## TiCu2Al on top of InP(110)
ML-r²SCAN with HSE06 band edges results
remark: this method failed a lab check
Schottky barrier height for electrons: 0.18 eV

## Cr3Ge on GaAs(001)
ML-r²SCAN with HSE06 band edges results
remark: this method failed a lab check
Schottky barrier height for electrons: 0.70 eV

## Cu2Sb on ZnO(10-10)
ML-r²SCAN with HSE06 band edges results
remark: this method failed a lab check
Schottky barrier height for electrons: 0.08 eV

## Hf5Ge3 on InP(110)
ML-r²SCAN with HSE06 band edges results
remark: this method failed a lab check
Schottky barrier height for electrons: 0.31 eV